Learned estimates of DFT results for materials that may not exist

trigonal SrBe2Sb2 (P-3m1), point defect Sr_{i} by ML-r²SCAN+rVV10 with HSE06 band edges (remark: further charges may be stable) => transition level above valence band (+1/0) 0.64 eV
orthorhombic Sr2Cu (Pnma), (010) facet by ML-r²SCAN+rVV10 => surface energy 0.49 J/m²
C15H18O5 (P21) by ML-r²SCAN+rVV10 => shear modulus 5.5 GPa
rhombohedral CaHfN2 (R-3m), point defect Va_{Ca} by ML-HSE06 (remark: further charges may be stable) => transition level above valence band (0/-1) 0.00 eV
indium phosphide–Al0.1875Ga0.8125As0.625P0.375 heterointerface (substrate: InP(110)) by ML-HSE06 with spin–orbit coupling (remark: this method failed a lab check) => electron barrier from the first layer into the second 0.00 eV
tetragonal Ga11Ag3As6Se6S3 (I4/mcm), point defect Ir_{Ga} by ML-DD-RSH-CAM (remark: further charges may be stable) => transition level above valence band (+1/0) 0.45 eV
amorphous Co70Ti25Nb5 oxide by ML-r²SCAN+rVV10 (remark: a learned potential made the glass) => formation energy -2.25 eV/atom
cubic CsHg3Cl7 (Pa-3) by ML-r²SCAN+rVV10 => hole mass 2.73 m_e